{"compound": "61SiO2·39HfO2 glass", "method": "ML-r2SCAN with HSE06's shift", "remark": "a learned potential made the glass; this method failed a lab check", "predicted Tauc bandgap Eg [eV]": 6.1}
{"compound": "ScAu deposited on β-Ga2O3(100)", "method": "ML-r²SCAN", "interfacial energy per unit area (γ_int) [J/m^2]": -4.0}
{"compound": "Sr3TeO6", "space_group": "P1, no. 1", "system": "neutral missing O atom (v_O), O-rich", "method": "ML-r2SCAN+rVV10", "E_f [eV]": 3.6}
{"compound": "triclinic CaGe2O5", "system": "Al dopant on a Ge site (Al_Ge)", "method": "ML-r2SCAN with HSE06 band edges", "remark": "further charges may be stable", "(0/−) acceptor level above the valence band [eV]": 1.6}
{"compound": "GeSi15C16", "space_group": "Pm, no. 6", "method": "ML-HSE06+D3", "predicted E_gap [eV]": 3.1}
{"compound": "Ba2TaSbO6", "space_group": "R3", "method": "ML-HSE", "predicted E_gap [eV]": 3.5}
{"compound": "C12H8CoN10", "space_group": "Cm, no. 8", "method": "ML-r2SCAN+rVV10", "effective mass of electrons [m0]": 17}
{"compound": "Cs3Ta2ZnSn4Rh4", "space_group": "P2/m, no. 10", "method": "ML-r²SCAN", "shear modulus [GPa]": 14}
{"compound": "RaZnPF (210) surface", "space_group": "P4/nmm, no. 129", "system": "from the bulk band edges", "method": "ML-HSE", "VBM depth below vacuum [eV]": 3.7}
{"compound": "Hf2Zr2Sc2ZnIr8Pd", "space_group": "P3m1, no. 156", "method": "ML-r²SCAN", "intraband plasma frequency [eV]": 3.0}
{"compound": "ScNb2O6", "space_group": "P42/mnm, no. 136", "method": "ML-r²SCAN", "enthalpy of formation [eV per atom]": -3.1}
{"compound": "Na7HgZrTa7O24", "space_group": "R3, no. 146", "method": "ML-DD-r2SCANH with spin-orbit coupling", "predicted E_gap [eV]": 4.7}